Co2PdSe4 (Fd-3m) by ML-DFT-r2SCAN => spectral reflectance R(λ) at 633 nm 49.2 %
hexagonal Ba3IrTa3Si2 (P-62m) by ML-DFT-r2SCAN => spectral reflectance R(λ) at 633 nm 45.1 %
orthorhombic La3Mg4Si4 (Immm) by ML-DFT-r2SCAN => spectral reflectance R(λ) at 633 nm 47.3 %
orthorhombic Al8Fe3Cu4Rh (Pnma) by ML-DFT-r2SCAN => spectral reflectance R(λ) at 633 nm 55.2 %
tetragonal Sc2HfRh3 (P4/mmm) by ML-DFT-r2SCAN => spectral reflectance R(λ) at 633 nm 51.5 %
orthorhombic MgNiZn (Pnma) by ML-DFT-r2SCAN => spectral reflectance R(λ) at 633 nm 64.9 %
Pd12BiIn3 (Cm) by ML-DFT-r2SCAN => spectral reflectance R(λ) at 633 nm 63.7 %
trigonal Gd7CrH23 (P-3c1) by ML-DFT-r2SCAN => spectral reflectance R(λ) at 633 nm 19.3 %
monoclinic ZrRuLi11 (C2/m) by ML-DFT-r2SCAN => spectral reflectance R(λ) at 633 nm 66.0 %
tetragonal Y3Ru2In (P4/mmm) by ML-DFT-r2SCAN => spectral reflectance R(λ) at 633 nm 50.7 %
CaLaNi4Ga2 (P-6m2) by ML-DFT-r2SCAN => spectral reflectance R(λ) at 633 nm 55.2 %
rhombohedral La4AlCoPd2Ru2 (R3m) by ML-DFT-r2SCAN => spectral reflectance R(λ) at 633 nm 55.7 %
monoclinic Ca3Ag2Ge4 (C2/m) by ML-DFT-r2SCAN => spectral reflectance R(λ) at 633 nm 41.6 %
monoclinic Ba2PdAu2 (C2/m) by ML-DFT-r2SCAN => spectral reflectance R(λ) at 633 nm 41.6 %
CaIn6Ni5As6 (Pnma) by ML-DFT-r2SCAN => spectral reflectance R(λ) at 633 nm 54.9 %
monoclinic CaLa7 (C2/m) by ML-DFT-r2SCAN => spectral reflectance R(λ) at 633 nm 68.7 %
Y3ZnAg3SnRu2 (I4/mmm) by ML-DFT-r2SCAN => spectral reflectance R(λ) at 633 nm 50.8 %
ThBi3 (Pmmn) by ML-r2SCAN+rVV10 => spectral reflectance R(λ) at 633 nm 59.6 %
CaNb6SiC6 (I4132) by ML-DFT-r2SCAN => spectral reflectance R(λ) at 633 nm 52.9 %
tetragonal SrCuAs2 (P4/nmm) by ML-r2SCAN+rVV10 => spectral reflectance R(λ) at 633 nm 64.4 %
rhombohedral Sc2BaRh4Zn (R-3m) by ML-DFT-r2SCAN => spectral reflectance R(λ) at 633 nm 52.5 %
orthorhombic LiYbSb (Pnma) by ML-DFT-r2SCAN => spectral reflectance R(λ) at 633 nm 30.3 %
tetragonal CaMnNiN2 (P4/mbm) by ML-DFT-r2SCAN => spectral reflectance R(λ) at 633 nm 39.5 %
trigonal SrNi2ZnGa2 (P-3m1) by ML-DFT-r2SCAN => spectral reflectance R(λ) at 633 nm 57.1 %